Estimates, from a fitted model

# ML-estimated band gap [electron volts]; ML-estimated formation enthalpy [eV/atom]; ML-estimated ε_0; ML-estimated thermal conductivity [W/(m K)]; ML-estimated volume per atom [Å^3]
potassium aluminum rubidium selenide K₂Al₃RbSe₆ 3.39 -1.36 7.9 1.04 29
calcium iridium niobium oxide Ca₂IrNbO₆ [C2/m, no. 12] 1.99 -2.65 20.8 3.10 11.7
NaGe₂P₃ 1.76 -0.24 13.6 5.9 22
FeGe₅S₈ [P4̄2c, no. 112] 1.37 -0.42 13.8 1.72 21
silver cadmium erbium selenide AgCd₂ErSe₄ 1.55 -1.00 12.1 0.97 26
Li₂Lu₂GeS₆ 3.11 -1.61 11.5 1.59 21
SeSi7 [Fd-3m] 1.09 -0.13 12.1 11.3 20
EuI7KNa4 3.09 -1.59 6.6 0.63 38
CdSiAs₁.₉Sb₀.₁ 1.46 -0.18 13.7 3.36 24
Cs₃Al₃FeTeSe₆ 2.03 -1.20 8.5 0.71 31
K₄Li₉(AsS₃)₄ 2.94 -1.10 8.5 1.14 22
lutetium ytterbium vanadium oxide Lu₀.₈Yb₀.₂VO₄ [I4₁/amd, no. 141] 3.70 -3.15 10.7 6.1 13.0
YCrHO₅ [P2₁/c, no. 14] 2.48 -2.34 9.7 2.69 12.1
magnesium zirconium titanium oxide MgZr₀.₀₃Ti₀.₉₇O₃ 4.11 -3.27 20.3 5.3 10.2
Cd₂CoGeO₄ 2.05 -1.41 11.5 3.10 13.4
BaY₆Ag₄Ge₄S₂₀ 2.50 -1.36 13.2 0.82 22
CuSiB₆ 1.82 -0.02 11.6 19.8 9.2
W₀.₉₆Te₀.₀₄O₃ 2.77 -2.13 70 7.4 13.6
V₂S₃O₈ 2.11 -1.69 7.1 3.60 13.1
La₀.₉₈Ce₀.₀₂P₃O₉ 7.99 -2.86 7.0 3.11 13.8
Y2Pt2O7 2.01 -2.26 12.9 6.7 11.9
cadmium bismuth lead selenide CdBi₄Pb₂Se₉ 0.49 -0.39 101 0.62 28
LiIn₀.₂₅Sb₂.₇₅PbS₆ 1.56 -0.50 61 0.68 24
K₀.₈Na₁.₂CeP₂O₈ 2.66 -2.89 8.6 2.86 13.9